Estimated by a model fitted to DFT

According to ML-estimated r²SCAN+rVV10, a film of cubic BaMoO3 (100) on fcc Al (110) has a work of separation of 1.88 J/m².
At the ML-estimated r²SCAN+rVV10 level, Pnma Co2Si(100) on Fm-3m PbF2(111) (remark: this method failed a lab check: work of separation) shows a work of separation of 1.08 J/m².